Estimates from a network trained on simulations for possibly hypothetical materials (not first-principles results).

[ML-DFT (r2SCAN)] CaSiTeO5 (Pbca), Ca and Te on each other's sites, charge: 0: energy to exchange two nearby atoms = 2.12 eV